Surrogate-model predictions for possibly hypothetical materials (not calculations).

| compound | space group | functional | remark | result |
|---|---|---|---|---|
| Cu3GeTa2NbO11 | No. 15 | ML-r²SCAN | - | shear modulus 66 GPa |
| amorphous Zr66Al34 | - | ML-r²SCAN | a learned potential made the glass | formation energy -0.21 eV/atom |